A fitted model's guesses for known or invented materials.

crystal & method & remark & φ$_{Bn}$ [eV] \\
\hline
orthorhombic BaGeO$_3$(001) with a cubic Ti$_3$AlN(100) overlayer, fit 2 & ML-r²SCAN+rVV10 with HSE06 band edges & this method failed a lab check & 0.34 \\
cubic ZnS(110) with a cubic TmMg(100) overlayer & ML-r²SCAN+rVV10 with HSE06 band edges & this method failed a lab check; 4f levels left out & 1.10 \\
hexagonal Zr$_2$N$_2$S(10-10) with a cubic VTc(111) overlayer & ML-r²SCAN+rVV10 with HSE06 band edges & this method failed a lab check & 0.11 \\
cubic NaBr(100) with a cubic Nb$_3$Sn(110) overlayer, fit 2 & ML-r²SCAN+rVV10 with HSE06 band edges & this method failed a lab check & 0.97 \\
monoclinic Y$_2$SiO$_5$(20-1) with a tetragonal Co$_2$B(101) overlayer & ML-r²SCAN+rVV10 with HSE06 band edges & this method failed a lab check & 2.56 \\
cubic RbCl(100) with a hexagonal Cr$_2$AlC(10-10) overlayer & ML-r²SCAN+rVV10 with HSE06 band edges & this method failed a lab check & 2.21 \\
Immm V3B4(001) on Pca21 ZrO2(110) & ML-r²SCAN+rVV10 with HSE06 band edges & this method failed a lab check & 1.42 \\
Fd-3m MgCu2(110) on Pnma BaH2(100) & ML-r²SCAN+rVV10 with HSE06 band edges & this method failed a lab check & 1.31 \\